However they are worded, all statements below give machine-learned estimates of the named method's results, not calculations or measurements. Some random noise has been added.

With the surrogate HSE06 functional, the pair dissociation energy (energy needed to split the neutral pair into isolated neutral defects) for the Ag interstitial immediately neighbouring the Pt interstitial in Cu2O works out to about 1.9 eV.
For the relaxed film-substrate work of separation for Al3Sc(111) in contact with B-ended aluminium diboride-type HfB2(0001) across an interface containing 11.8 atoms/nm² of Cl (remark: this method has passed no lab check, and failed one on pairs that react), the surrogate r2SCAN+rVV10 value is about 0.8 J/m².
In surrogate r2SCAN+rVV10, the impurity-modified work of separation associated with the Ir(111)-on-spinel-type ZnAl2O4(001) interface carrying C at 13.8 atoms per nm² (remark: this method failed a lab check: a work of adhesion's change between two substrates) is 1.21 J/m².
The defect-pair binding energy obtained with surrogate HSE06 for an interstitial Pt atom adjacent to H on the O sublattice in rutile SnO2 (remark: all defects neutral) is 3.8 eV.
In the surrogate r2SCAN description of the K(110)-on-molybdenum disilicide-type WSi2(001) interface carrying 12.2 atoms of N per square nanometre (remark: not checked against measurements), the film-substrate work of separation (including relaxation, with the impurity remaining on the surface where it is more stable) is 0.9 J/m².
With the surrogate r2SCAN functional, the segregation energy for an interface between YB12 and Si(110) containing an interstitial Li atom (remark: an idealized interface) works out to -0.6 eV.
Result for In substituting for Si at an interface site in the IrO2/Si(111) stack (remark: an idealized interface), surrogate r2SCAN level, interfacial segregation energy: -2.15 eV.
